{"formula": "Cu2CdSiS4", "sg": "I-4m2", "xc": "ML-DFT (r2SCAN)", "r2SCAN electronic dielectric constant": 6.84}